Crystal & Space group & Functional & Result \\
\hline
CsIrF3 & I4/mcm & ML-HSE06 & electronic permittivity 3.03 \\
SrBe(PO4)F & Cc & ML-r²SCAN & electronic permittivity 2.59 \\
IrCdTlH6 & P312 & ML-HSE06 & electronic permittivity 5.15 \\
Sc2GeS4 & Pnma & ML-r²SCAN & electronic permittivity by r2SCAN 8.6 \\
PrOF & P4/nmm & ML-r²SCAN & electronic permittivity 3.41 \\
RaSrS2 & R-3m & ML-HSE06 & electronic permittivity 4.26 \\
Mg2NiMoO6 & P31 & ML-PBEsol+U & electronic permittivity 5.47 \\
CdCr2F12 & P-1 & ML-HSE06 & electronic permittivity 2.60 \\
BiSbO2S & P21/c & ML-HSE06, on the structure from r2SCAN+U & electronic permittivity 6.72 \\
Ca2NdTaO6 & Pc & ML-r²SCAN & electronic permittivity 4.05 \\
Ra2HCl2F & P4/nmm & ML-r2SCAN and HSE06 & electronic permittivity 2.98 \\
Tb2Sn2Po7 & P4_12_12 & ML-r2SCAN and HSE06 & electronic permittivity 13.4 \\
Rb4MgTiCu2HgO7 & Pbam & ML-r2SCAN+U and HSE06 & electronic permittivity 3.28 \\
Cd4Ta3SbO14 & I-4 & ML-HSE06 & electronic permittivity 4.50 \\
Sr6Al2Cu2Ge3S16 & P2_1/m & ML-HSE06 & electronic permittivity 4.98 \\
Sm2Mn2O3S2 & P1 & ML-r2SCAN and HSE06 & electronic permittivity 5.13 \\